# Surrogate-model predictions for real and hypothetical materials (not calculations)

When Cd3Ag5Hg2P5 in P-31m, No. 162 is calculated with ML-r²SCAN, the Drude plasma frequency is 2.53 eV.
When V3SbO10 in P1 is calculated with ML-r²SCAN (remark: without LO-TO splitting), the highest Γ-point phonon frequency is 1012 cm^-1.
We ran ML-r2SCAN+rVV10 on amorphous Si65C35 at 2.428 g/cm³ (remark: a learned potential made the glass) and found that its Young's modulus (Y) is 164 GPa.
We ran ML-r2SCAN+rVV10 with HSE06 band edges on trigonal La2O2S(01-11) on tetragonal AgAlS2(110), lattice match 2 and found that its band offset VBM(La2O2S) − VBM(AgAlS2) is -0.44 eV.
We ran ML-r²SCAN on Li4MgGe in P-3m1, No. 164 and found that its B0 is 30.0 GPa.
We ran ML-r²SCAN on Nb2Zn3Si in P63/mmc, No. 194 and found that its Drude plasma frequency is 2.67 eV.
We ran ML-r²SCAN on Pd at infinite dilution in niobium metal and found that its solution enthalpy referenced to the pure solute element is -0.89 eV.
When lanthanum tantalum silicon oxide glass (Ta/(La+Ta+Si) = 0.35, Si/(La+Ta+Si) = 0.08) is calculated with an ML model of a learned potential, the ρ_mass is 6.09 g/cm³.
When PdSI2 in P-1, No. 2 is calculated with ML-r2SCAN+rVV10, the predicted electronic band gap is 0.66 eV.
When NaCaInBr6 in P-31c is calculated with ML-r2SCAN+rVV10 (remark: without LO-TO splitting), the highest Γ-point phonon frequency is 238 cm^-1.
When V_Sb migration in Fr6Am2Sb3IrO12 in P-3m1, No. 164 (ion charge: 1, path: the easiest) is calculated with ML-HSE06 on a learned potential's paths, the migration barrier is 1.86 eV.
We ran ML-r2SCAN+rVV10 on the rhombohedral NiS(11-20)/tetragonal BaTiO3(100) interface (remark: this method failed a lab check) and found that its work of interfacial separation is 0.71 J/m2.
When InHf4N3 in P63/mmc, No. 194 is calculated with ML-r2SCAN, from the Fermi surface, the average plasma frequency is 3.00 eV.
When rock-salt NaH(100) on rhombohedral Bi2Te3(0001) is calculated with ML-r2SCAN+rVV10 with HSE06 band edges, the band offset VBM(NaH) − VBM(Bi2Te3) is 0.02 eV.
When the (101) surface of YPd2Cu in Pnma is calculated with ML-r²SCAN, the work function φ is 3.27 eV.
We ran ML-r²SCAN on the (001) surface plane of K2Cu2HfTe4 in C222, No. 21 and found that its surface energy γ is 0.28 J/m2.